About these data: all values are estimated by a machine-learned model of the named method and are neither calculated nor measured. Some random noise has been added.

The relaxed work of separation (cost per unit area of detaching the film, with the impurity on the more favourable face) for Cu(111) bonded to aluminium diboride-type MgB2(10-11) with a sheet density of 7.4e14 B atoms per cm² in between (remark: not checked against measurements), according to estimated r2SCAN, is 2.4 J/m2.
The relaxed separation energy per unit area for the Ru(0001)/B-ended HfB2(0001) (aluminium diboride structure) stack with 1.3e15 atoms/cm² of B between the layers (remark: this method has passed no lab check, and failed one on pairs that react), according to estimated r2SCAN+rVV10, is about 4.30 J/m2.
The impurity-modified work of separation for Ta(110)/ZrO2(101) (tetragonal zirconia structure) with 1.2e15 S atoms per square centimetre between film and substrate (remark: not checked against measurements), according to estimated r2SCAN, is 0.0 J/m2.
For the Au(111)/MgWO4(010) (wolframite structure) boundary decorated with S at a coverage of 0.35 ML (remark: not checked against measurements), the relaxed separation energy per unit area expected from estimated r2SCAN is 0.1 J/m².
Note that the estimated r2SCAN relaxed separation work (lower of the values for leaving the impurity on the film or on the substrate) for the interface between CoAl(110) and rhombohedral MoB2-type MoB2(01-12) containing 13.9 atoms/nm² of S (remark: not checked against measurements) is 2.22 J/m2.
According to estimated r2SCAN, the relaxed separation work for a layer of Al(111) on a substrate of LaB6(111) (calcium hexaboride structure) with 1.2e15 atoms/cm² of S sandwiched between them (remark: not checked against measurements) equals 0.9 J/m2.
The interfacial work of separation (both surfaces relaxed, impurity retained by the one that binds it more strongly) that estimated r2SCAN+rVV10 assigns to the interface between Cr(110) and Ta2C(0001) (anti-CdI2 structure) containing 3.3 P atoms per square nanometre (remark: this method has passed no lab check, and failed one on pairs that react) is 3.98 J/m².
